Estimated by a model fitted to DFT

beta-silicon nitride, Be incorporated on the Si sublattice paired with an interstitial Na atom / ML-HSE06 hybrid DFT / E_b for neutral pair from neutral constituents (positive if bound) 5.91 eV
C (Fd-3m), Si on C's site next to interstitial Li / ML-predicted HSE06 hybrid DFT / E_b for neutral pair from neutral constituents (positive if bound) 0.49 eV
CaF2 (Fm-3m), vacancy of F next to interstitial Li / estimated HSE06 hybrid DFT / E_b for neutral pair from neutral constituents (positive if bound) 2.46 eV
bixbyite indium(III) oxide (Ia-3), Ge incorporated on the In sublattice paired with Nb incorporated on the In sublattice / ML-HSE06 hybrid DFT / E_b for Ge(In) (q = +1) + Nb(In) (q = +2) → (Ge(In)–Nb(In)) (q = +3) (positive if bound) -0.48 eV
tungstenite (tungsten disulphide) (P6_3/mmc), Ga incorporated on the S sublattice paired with Ta incorporated on the W sublattice / estimated HSE06 hybrid DFT / E_b for Ga(S) (q = +1) + Ta(W) (q = -1) → (Ga(S)–Ta(W)) (q = 0) (positive if bound) 0.67 eV
monoclinic hafnia, Ta incorporated on the Hf sublattice paired with an interstitial Li atom / surrogate HSE06 hybrid DFT / E_b for neutral pair from neutral constituents (positive if bound) 0.82 eV
theta-aluminum oxide, interstitial C atom paired with an interstitial Li atom / ML-HSE06 hybrid DFT / E_b for C(i) (q = +3) + Li(i) (q = +1) → (C(i)–Li(i)) (q = +4) (positive if bound) -1.23 eV
zinc-blende indium(III) phosphide (F-43m), B incorporated on the In sublattice paired with Ga incorporated on the P sublattice / surrogate HSE06 hybrid DFT / E_b for B(In) (q = 0) + Ga(P) (q = -2) → (B(In)–Ga(P)) (q = -2) (positive if bound) 0.35 eV
zinc-blende SiGe, interstitial K atom paired with an interstitial Na atom, an ordered alloy / ML-estimated HSE06 hybrid DFT / E_b for Fermi energy at mid-gap (positive if bound) -0.21 eV
HZO (HfZrO4) (Pc), C incorporated on the O sublattice paired with an interstitial Be atom, an ordered alloy / surrogate HSE06 hybrid DFT / E_b for C(O) (q = -2) + Be(i) (q = 0) → (C(O)–Be(i)) (q = -2) (positive if bound) 0.66 eV
diamond-cubic germanium (Fd-3m), substitutional N dopant paired with a substitutional Se dopant / surrogate HSE06 hybrid DFT / E_b for N(Ge) (q = -1) + Se(Ge) (q = +2) → (N(Ge)–Se(Ge)) (q = +1) (positive if bound) 1.97 eV
β-gallium(III) oxide (C2/m), N incorporated on the O sublattice paired with Se incorporated on the O sublattice / ML-predicted HSE06 hybrid DFT / E_b for N(O) (q = +2) + Se(O) (q = +2) → (N(O)–Se(O)) (q = +4) (positive if bound) 0.12 eV
IGZO (InGaZnO4) (P2/m), O-on-Zn antisite defect paired with Re incorporated on the In sublattice, an ordered alloy / ML-predicted HSE06 hybrid DFT / E_b for O(Zn) (q = 0) + Re(In) (q = +3) → (O(Zn)–Re(In)) (q = +3) (positive if bound) 0.79 eV
zircon-type hafnium orthosilicate, Zr incorporated on the Si sublattice paired with a Hf vacancy defect / ML-predicted HSE06 hybrid DFT / E_b for Zr(Si) (q = 0) + Vac(Hf) (q = 0) → (Zr(Si)–Vac(Hf)) (q = 0) (positive if bound) 1.4 eV
silicon-I, substitutional Ba dopant paired with a Si interstitial / ML-estimated HSE06 hybrid DFT / E_b for Fermi energy at the conduction band edge (positive if bound) 2.21 eV
wurtzite aluminum nitride (P6_3mc), Fe incorporated on the Al sublattice paired with Nb incorporated on the Al sublattice / ML-HSE06 hybrid DFT / E_b for Fe(Al) (q = 0) + Nb(Al) (q = +1) → (Fe(Al)–Nb(Al)) (q = +1) (positive if bound) 0.96 eV
zinc-blende ZnS, N incorporated on the S sublattice paired with an interstitial Co atom / ML-predicted HSE06 hybrid DFT / E_b for N(S) (q = -1) + Co(i) (q = +2) → (N(S)–Co(i)) (q = +1) (positive if bound) 1.54 eV
4H-silicon carbide (P6_3mc), interstitial Co atom paired with an interstitial K atom / surrogate HSE06 hybrid DFT / E_b for Fermi energy at the valence band edge (positive if bound) -0.69 eV
hexagonal gallium(III) nitride, Cu incorporated on the Ga sublattice paired with Sn incorporated on the Ga sublattice / estimated HSE06 hybrid DFT / E_b for Fermi energy at the valence band edge (positive if bound) 0.12 eV
2H-molybdenum disulphide, Fe incorporated on the Mo sublattice paired with an interstitial C atom / estimated HSE06 hybrid DFT / E_b for neutral pair from neutral constituents (positive if bound) 0.41 eV
hexagonal La2O3 (P-3m1), Ag on La's site next to O on La's site / ML-predicted HSE06 hybrid DFT / E_b for neutral pair from neutral constituents (positive if bound) 2.41 eV
monoclinic ZrO2 (P21/c), Fe on Zr's site next to S on O's site / ML-estimated HSE06 hybrid DFT / E_b for Fe(Zr) (q = +1) + S(O) (q = +4) → (Fe(Zr)–S(O)) (q = +5) (positive if bound) 1.77 eV
rutile stannic oxide, Be incorporated on the Sn sublattice paired with Ga incorporated on the Sn sublattice / surrogate HSE06 hybrid DFT / E_b for neutral pair from neutral constituents (positive if bound) 1.08 eV
zinc-blende GaSb (F-43m), Ga on Sb's site next to Y on Ga's site / estimated HSE06 hybrid DFT / E_b for Fermi energy at the conduction band edge (positive if bound) 0.19 eV